Values estimated by a neural network for known or invented materials

[an ML model of a dielectric-dependent hybrid+SOC] junction between Sr₀.₅Pb₀.₅Zr₀.₇₅Hf₀.₂₅O₃ and Ba₀.₅Sr₀.₅HfO₃ (substrate: LaScO₃(001)) (remark: this method failed a lab check): electron barrier from the first layer into the second = 0.59 eV
[ML-HSE06+SOC] junction between GeSn (12.5% Sn) and In₀.₁₂₅Al₀.₅Ga₀.₃₇₅Sb (substrate: Si₀.₄₃₇₅Ge₀.₅₆₂₅(001)) (remark: this method failed a lab check): electron barrier from the first layer into the second = 0.02 eV
[ML-r²SCAN+rVV10] RbY2Zr3N6 [P-3m1]: bulk modulus = 164 GPa
[ML-DFT-r2SCAN] amorphous Fe61P25B14 (remark: a learned potential made the glass; the modulus is about 15% above a fully relaxed glass's): Young's modulus = 162 GPa
[ML-DFT-r2SCAN] Zr₅Pb₃ in contact with AlGaN₂(10-10): interface energy = 0.13 J/m²
[ML-DFT-r2SCAN] a-Al₂O₃ with a Ba₃Os metal gate (remark: a learned potential made the glass): unrelaxed work of separation = 2.16 J/m²
[ML-r²SCAN+rVV10 with HSE06 band edges] rhombohedral perovskite-structured LaAlO₃(10−10)–Cd(0001) interface: electron barrier = 1.48 eV
[an ML model of the study of adsorption in HSE06 (starting from r²SCAN's structures)] La₂Pb₅As₃ [P4/mmm, #123], (001) slab: adsorption energy of O by HSE06 = 0.97 eV
[ML-r²SCAN with HSE06 band edges] CuAlBaS4 [I-4], Al on Ba's site (remark: further charges may be stable): transition level above valence band (0/-1) = 1.01 eV
[ML-r²SCAN+rVV10] TiPO₃Cl bilayer (remark: this method failed a lab check): work of separation = 0.261 J/m²
[ML-DFT-r2SCAN] SmTiAl₆Ge₃BrO₁₈ [P2₁, #4], at 300 K: isotopically pure lattice thermal conductivity = 4.7 W/(m K)
[ML-DFT-r2SCAN] Zn₄Ga₄Sn [C2/m, #12], (001) slab: surface energy = 0.49 J/m2